At the ML-r2SCAN+rVV10 with HSE06 band edges level, tetragonal BaWO4(001)/rhombohedral CaGa2As2(11-20) shows a valence offset (film less substrate) of -5.4 eV. At the ML-r2SCAN with HSE06 band edges level, interstitial O in Ba4Ga2O7 [P21/c] (remark: further charges may be stable) shows a transition level above valence band (+1/0) of 0.7 eV. According to ML-DFT (r2SCAN), BaSc4Y [P4/mmm] has a plasma frequency of 2.2 eV. At the ML-r2SCAN+rVV10 level, bilayer AgBiP2Se6 (remark: this method failed a lab check) shows a work of separation of 0.26 J/m². According to ML-r2SCAN+rVV10, Pm-3m NdCd(100) on P42/mnm GeO2(100) (remark: this method failed a lab check) has a work of separation of 3.7 J/m². At the ML-r2SCAN+rVV10 level, a-Sb47Ge27Si26 (remark: a learned potential made the glass) shows a density of 5.2 g/cm³. At the ML-DFT (r2SCAN) level, an isolated Al solute atom in Ti (titanium) [P63/mmc] shows a heat of solution from its element of -1.0 eV. At the ML-DFT (r2SCAN) level, ordered K1.5Rb0.5ReH9 [P-62m] shows a mean electron mass of 4 electron masses. At the ML-r2SCAN+rVV10 level, bilayer GeBi2Se4 (remark: this method failed a lab check) shows a work of separation of 0.30 J/m². At the ML-DFT (r2SCAN) level, the (105) surface of Rh2Pt3 [I4/mmm] shows an adsorption energy of S by r2SCAN of -2.2 eV. At the ML-r2SCAN+rVV10 with HSE06 band edges level, the single-layer PdS2/Au(110) interface (remark: this method failed a lab check) shows an electron barrier of 0.5 eV. According to ML-DFT (r2SCAN), Ta6NbN8 [Fm-3m] has a bulk modulus of 334 GPa. At the ML-r2SCAN+rVV10 with HSE06 band edges level, cubic LiBr(100) with a fcc Al(100) overlayer (remark: this method failed a lab check) shows an electron barrier of 3.2 eV. At the ML-DFT (r2SCAN) level, a crystalline MoPd/Al2O3 stack (remark: a learned potential made the glass; this method failed a lab check) shows an effective work function of 4.6 eV. At the ML-DFT (r2SCAN) level, crystalline Mg3Ca on amorphous Al2O3 with 4.5 O/nm² between them (remark: a learned potential made the glass; this method failed a lab check) shows an effective work function of 3.1 eV. At the ML-DFT (r2SCAN) level, ThGaTe3 [R-3] shows an electronic permittivity by r2SCAN of 10. At the ML-DFT (r2SCAN) level, Sn3ZnPt4La2 [C2221] shows a plasma frequency of 3.7 eV. At the ML-hybrid DFT (HSE06) level, Rh2Ni10Al16SrO38 [Cmm2] shows a predicted band gap of 3.7 eV. At the ML-r2SCAN+U level, NaFeTe4O10 [Pnc2] shows a predicted band gap of 2.2 eV. At the ML-r2SCAN+rVV10 level, YTaO4(−111) with a Na(110) overlayer (remark: this method failed a lab check) shows a work of separation of 0.5 J/m². According to ML-DFT (r2SCAN), the (111) InSr surface [Pm-3m] has a work function of 3.1 eV. At the ML-r2SCAN+rVV10 with HSE06 band edges level, Sb replacing Ge in GeSe2 (germanium diselenide) [I-42d] (remark: further charges may be stable) shows a transition level above valence band (0/-1) of 1.2 eV. According to ML-RPBE, the (111) surface of NiCuZn2 [P4/mmm] has an adsorption energy of S by RPBE of -1.1 eV. According to ML-r2SCAN+rVV10, KAgZnCl4 [P21/m] has a mean electron mass of 0.4 electron masses.